Approximate values: calculated results with some random noise added.

The short answer is that the approximate r2SCAN+rVV10 with HSE06 band edges conduction-band edge of HfNBr above that of SnS for a HfNBr/SnS van der Waals heterostructure is about -0.49 eV.
Here the conduction-band edge of CdBr2 above that of HfS2 for a CdBr2/HfS2 van der Waals heterostructure is given by approximate r2SCAN+rVV10 with HSE06 band edges as about 1.29 eV.
Within the approximate r2SCAN+rVV10 with HSE06 band edges approximation, the conduction-band edge of In2Se3-up above that of SnSe for an In2Se3-up/SnSe van der Waals heterostructure (remark: unreliable, as it has next to no gap) takes the value -1.43 eV.
In the approximate r2SCAN+rVV10 with HSE06 band edges description of a CF/Bi2Se3 van der Waals heterostructure, the conduction-band edge of CF above that of Bi2Se3 is 0.99 eV.
Going by approximate r2SCAN+rVV10 with HSE06 band edges, the conduction-band edge of MoO3 above that of ZrSSe for a MoO3/ZrSSe van der Waals heterostructure (remark: unreliable, as it has next to no gap) should be about -1.2 eV.
Result for a GaS/GaTe van der Waals heterostructure, approximate r2SCAN+rVV10 with HSE06 band edges level, conduction-band edge of GaS above that of GaTe: about -0.3 eV.
Q: What is the approximate r2SCAN+rVV10 with HSE06 band edges conduction-band edge of Bi2Te2Se above that of GaS for a Bi2Te2Se/GaS van der Waals heterostructure? A: about -1.79 eV.
Based on approximate r2SCAN+rVV10 with HSE06 band edges, the conduction-band edge of BN above that of InSe for a BN/InSe van der Waals heterostructure is estimated at about 2.86 eV.
The approximate r2SCAN+rVV10 with HSE06 band edges data give the conduction-band edge of InOCl above that of PdS2 for an InOCl/PdS2 van der Waals heterostructure as about -1.2 eV.
